According to ML-r2SCAN meta-GGA, a (100) slab of InO3Rb3 (P2_1/c) has a surface energy of 0.36 J/m².

At the ML-r2SCAN meta-GGA level, a (112) slab of Al2GaLa3Si (P-4m2) shows a surface energy of 0.96 J/m².

At the ML-r²SCAN+rVV10 level, the (103) surface of MgCd3Se4 (I-42m) shows a surface energy of 0.62 J/m².

According to ML-r2SCAN meta-GGA, the (111) surface of Co2CuGe (Fm-3m) has a surface energy of 1.95 J/m².

At the ML-r2SCAN meta-GGA level, the (010) surface of Ba3Nd4O9 (Cc) shows a surface energy of 0.98 J/m².

At the ML-r2SCAN meta-GGA level, a (11-21) slab of BiHf5 (P-62m) shows a surface energy of 1.43 J/m².

According to ML-r²SCAN+rVV10, a (0001) slab of As15La31Te24 (P-3m1) has a surface energy of 0.45 J/m².

According to ML-r2SCAN meta-GGA, the (103) surface of AgScCr2O8·2H2O (P-1) has a surface energy of 0.33 J/m².

At the ML-r2SCAN meta-GGA level, a (20-1) slab of Ca3Ge3Pt (C2/m) shows a surface energy of 0.62 J/m².

According to ML-r2SCAN meta-GGA, a (110) slab of Ni7P4Sc3 (C2/m) has a surface energy of 1.81 J/m².

At the ML-r2SCAN meta-GGA level, a (10-13) slab of Ga2Pt3Si (P-3m1) shows a surface energy of 0.90 J/m².

According to ML-r2SCAN meta-GGA, a (110) slab of PdN2 (palladium pernitride) (Pa-3) has a surface energy of 0.59 J/m².

According to ML-r2SCAN meta-GGA, a (100) slab of BeCuGdO4 (I4_1/a) has a surface energy of 1.36 J/m².

At the ML-r2SCAN meta-GGA level, the (0001) surface of Rh3PdIn4 (R-3m) shows a surface energy of 1.13 J/m².

According to ML-r2SCAN meta-GGA, a (100) slab of MgPtSr2 (Cmcm) has a surface energy of 0.57 J/m².

According to ML-r²SCAN+U+rVV10, a (11-21) slab of CaMnO3 (calcium manganite) (P6_322) has a surface energy of 1.45 J/m².